Surrogate-model predictions

When a complex of La on the Zr site and Te on the O site in monoclinic ZrO2 [P21/c] is calculated with ML-estimated HSE06 (remark: shallow levels aren't counted), the trap depth E_c − E_t (+/3+) is 3.86 eV.
We ran estimated HSE06 on a complex of Ge on the C site and S on the C site in 4H-SiC [P63mc] (remark: shallow levels aren't counted) and found that its trap depth E_c − E_t (0/+) is 0.37 eV.
We ran surrogate HSE06 on a complex of a Cu interstitial and a N interstitial in α-quartz GeO2 (remark: shallow levels aren't counted) and found that its trap depth E_c − E_t (2+/3+) is 4.85 eV.
When a complex of C on the O site and Li on the Hf site in ferroelectric orthorhombic HfO2 is calculated with ML-estimated HSE06 (remark: shallow levels aren't counted), the trap depth E_c − E_t (0/+) is 2.29 eV.
We ran ML-estimated HSE06 on a complex of Li on the Al site and Mg on the Al site in alpha-Al2O3 [R-3c] (remark: shallow levels aren't counted) and found that its trap depth E_c − E_t (2-/-) is 6.4 eV.
When a complex of Ge on the Ga site and a Ga interstitial in GaN is calculated with surrogate HSE06 (remark: shallow levels aren't counted), the trap depth E_c − E_t (2+/4+) is 1.85 eV.
We ran surrogate HSE06 on a complex of C on the N site and Mg on the Si site in β-Si3N4 (remark: shallow levels aren't counted) and found that its trap depth E_c − E_t (+/2+) is 5.02 eV.
When a complex of Cu on the La site and a Co interstitial in hexagonal La2O3 is calculated with estimated HSE06 (remark: shallow levels aren't counted), the trap depth E_c − E_t (0/+) is 3.37 eV.
We ran estimated HSE06 on a vacancy of P next to interstitial F in zinc-blende InP [F-43m] (remark: shallow levels aren't counted) and found that its trap depth E_c − E_t (0/2+) is 0.92 eV.
When a complex of Se on the O site and Zr on the Ga site in β-Ga2O3 is calculated with ML-predicted HSE06 (remark: shallow levels aren't counted), the trap depth E_c − E_t (3+/5+) is 3.7 eV.
When a complex of Na on the Si site and a Li interstitial in α-quartz SiO2 [P3221] is calculated with ML-predicted HSE06 (remark: shallow levels aren't counted), the trap depth E_c − E_t (+/2+) is 7.44 eV.